Estimated by a model fitted to DFT

KPrO₂ (10-14)/CsS (010) stack by ML-predicted r2SCAN+rVV10 => work of separation W_sep 0.29 J m⁻²
P-3m1 PtTe2(0001) on F-43m AlAs(111)A by ML-predicted r2SCAN+rVV10 (remark: this method failed a lab check: work of separation) => work of separation W_sep 0.69 J m⁻²